Calculated results with some random noise added

Compound  Symmetry  Case  Method  Result
monoclinic HfO2  P21/c  Sc on Hf's site next to interstitial Li  approximate HSE  complex binding energy for (Sc_Hf-Li_i)^+ formed from Sc_Hf^0 + Li_i^+ (energy cost of separating the pair) 0.51 eV
4H-SiC  -  Ge–S complex (Ge_Si–S_C)  approximate HSE  complex binding energy for p-type limit, EF = Ev (energy cost of separating the pair) -0.1 eV